A machine-learned model estimated all of the following values to approximate the stated functional; they are not calculations or measurements. Some random noise has been added.

If you need the association energy (neutral pair from neutral constituents, isolated defects minus complex) for a copper–yttrium defect pair (Cu_Ge–Y_Ge) in germanium, ML-DFT-HSE06 gives 1.7 eV.
The binding energy (positive if they attract) (between neutral defects) that ML-DFT-HSE06 assigns to a Cu-for-Ga substitution neighboring a N interstitial (Cu_{Ga}–N_{i}) in monoclinic gallium sesquioxide is 2.2 eV.
For a system consisting of the iron interstitial at the junction of Pt<sub>2</sub>Si and SiGe (110) (remark: an idealized interface), the ML-DFT-r2SCAN best-site segregation energy is -2.5 eV.
For V(O)–Si(O) in ZrHfO4 (Pc, an ordered alloy), we find the ML-DFT-HSE06 binding energy (isolated defects minus complex) for neutral pair from neutral constituents to be about 2.5 eV.
For the RuAl (110)/IrO<sub>2</sub> (110) (rutile structure) stack with 5.0 atoms of oxygen per square nanometre between the layers (remark: not checked against measurements), the interfacial work of separation (both surfaces relaxed, impurity retained by the one that binds it more strongly) at the ML-DFT-r2SCAN level of theory is 1.82 J/m2.
[ML-r2SCAN+rVV10] The work of separation (relaxed, with the impurity staying on whichever surface gives the lower energy) for Cu (111) deposited over 0.56 ML of carbon on SrF<sub>2</sub> (110) (fluorite structure) (remark: this method failed a lab check: a work of adhesion's change between two substrates) is 0.2 J/m2.
For the In (101)/Ti<sub>5</sub>Si<sub>3</sub> (10-10) (Mn5Si3 structure) interface after the addition of 1.36 ML of boron (remark: this method has passed no lab check, and failed one on pairs that react), the work of separation (relaxed separated slabs minus the joined interface, per unit area, with the impurity on its preferred side) at the ML-r2SCAN+rVV10 level of theory is 1.6 J/m2.
Evaluating the impurity-modified work of separation for BaO-terminated BaTiO<sub>3</sub> (001) (cubic perovskite structure) covered first with a sheet density of 6.3e14 hydrogen atoms per cm² and then with Pd (001) (remark: this method failed a lab check: a work of adhesion's change between two substrates) with ML-r2SCAN+rVV10 gives 1.1 J/m2.
With ML-DFT-HSE06, the binding energy (positive if they attract) (between neutral defects) for the fluorine–arsenic complex (F_i–As_O) in hexagonal lanthanum oxide is about -0.2 eV.
ML-DFT-r2SCAN predicts the relaxed separation work for Ir (001) deposited over carbon at 0.87 monolayer coverage on Pd<sub>2</sub>Si (0001) (Fe2P structure) (remark: not checked against measurements) to be about 1.9 J/m2.
[ML-DFT-r2SCAN] The interface segregation energy (referenced to the dopant inside the semiconductor, negative if the best interface site attracts it) for interstitial platinum located at the Si (110)/PtGe<sub>2</sub> boundary (remark: an idealized interface) is -1.7 eV.
Property: work of adhesion (energy per area to part the interface into relaxed surfaces, leaving the impurity where the energy is lower); system: CuPd (110) on PdCoO<sub>2</sub> (01-12) (delafossite structure) with silicon at a dose of 5.8e14 cm^-2 trapped beneath the film (remark: this method has passed no lab check, and failed one on pairs that react); ML-r2SCAN+rVV10 value: 2.4 J/m2.
ML-DFT-HSE06 | N on O's site next to P on O's site in wurtzite BeO (P63mc) | association energy for neutral defects (positive if bound) | 2.72 eV
For reference, the ML-DFT-HSE06 attachment energy (one extra neutral interstitial joining a neutral cluster, positive if bound) for a single molybdenum interstitial trapped by the dopant-decorated vacancy S4V in diamond-cubic Ge (Fd-3m) is about 2.0 eV.
For the impurity-modified work of separation of V (110) deposited over nitrogen at 0.33 monolayer coverage on Hf-terminated SrHfO<sub>3</sub> (101) (orthorhombic perovskite structure) (remark: not checked against measurements), ML-DFT-r2SCAN yields 1.1 J/m2.
As for a substitutional Al dopant paired with a substitutional Na dopant in diamond cubic silicon, the E_b (neutral defects, positive means attraction) with ML-DFT-HSE06 comes out at 1.4 eV.
The separation energy per unit area (after relaxation, impurity kept on the side that minimizes the energy) for Ir (001) on Nb<sub>2</sub>C (01-11) (anti-CdI2 structure) with 10.7 atoms/nm² of nitrogen where the two meet (remark: this method has passed no lab check, and failed one on pairs that react), according to ML-r2SCAN+rVV10, is 2.5 J/m2.
The ML-DFT-HSE06 number for the pairing energy for neutral defects (positive if bound) of the N(Ge)–Pt(Si) pair in zinc-blende Si0.5Ge0.5 (ordered alloy phase) is about 2.0 eV.
